Compound, Space group, Functional, Cohesive energy Ec [eV atom⁻¹]
Fe3Lu2O6, P-1, ML-DFT (r2SCAN), 6.00
Cd11Se16SrZn4, I-42m, ML-r2SCAN+rVV10, 2.90
AlCl4I5Sn3, P-3, ML-DFT (r2SCAN), 2.84
ordered Cs0.5K1.5AgP, Pm, ML-r2SCAN+rVV10, 2.58
Sr2AcPaO6, P21/c, ML-DFT (r2SCAN), 6.60
Cs2NTe, P2_1/c, ML-r2SCAN+rVV10, 2.94
CaHf2N4Zn, Cmcm, ML-DFT (r2SCAN), 5.89
As2Be5Si, I-4m2, ML-r2SCAN+rVV10, 3.76
Ag7Mg7Zr8, R3, ML-DFT (r2SCAN), 3.58
Li3Hf3Mn8Sb2P4, Pm, ML-DFT (r2SCAN), 4.04
Br2ClMgNa, Pnma, ML-DFT (r2SCAN), 3.21
FePdPt4, Cmcm, ML-DFT (r2SCAN), 5.48
Au4Hf5, P6/mmm, ML-DFT (r2SCAN), 5.53
PbLaY3Ge3O13, P63, ML-DFT (r2SCAN), 6.02
Co7Sb, R-3m, ML-DFT (r2SCAN), 4.36
MgNbZr2, P4/mmm, ML-DFT (r2SCAN), 4.84
Ca4Mo15Sb16Zn2, P-3m1, ML-DFT (r2SCAN), 3.96
C2IrPtTi4, P-6m2, ML-DFT (r2SCAN), 6.77
Ag2CeBr6, P-31m, ML-r2SCAN+rVV10, 3.31
Co14KTe2, P4/mmm, ML-r2SCAN+rVV10, 4.37
PtSr2Te, Fm-3m, ML-DFT (r2SCAN), 4.16
YRh5As2, Immm, ML-r2SCAN+rVV10, 5.59
AlNiOP, Pca2_1, ML-r2SCAN+rVV10, 5.10
CuSbSe2, Pnma, ML-r2SCAN+rVV10, 3.35
In2La4SbSe, P2/m, ML-r2SCAN+rVV10, 4.68
MoSeSi, P4/nmm, ML-DFT (r2SCAN), 4.68
Cr5Pd3Si3V8, P4mm, ML-DFT (r2SCAN), 4.55
AgSb3Sr2, Fmmm, ML-r2SCAN+rVV10, 3.29
Ga5O5RuTi4, P-4m2, ML-DFT (r2SCAN), 5.34
FK3Te, Pm-3m, ML-DFT (r2SCAN), 3.09
LaNpRb2S4, P2/m, ML-r2SCAN+rVV10, 4.94
Ag3Cu2, P4/mbm, ML-DFT (r2SCAN), 3.18